Surrogate-model predictions

With ML-estimated HSE, we obtain for migration of the In_Ge–V_Ge pair in rutile GeO2 in P42/mnm (q = -5) a migration barrier of 2.46 eV.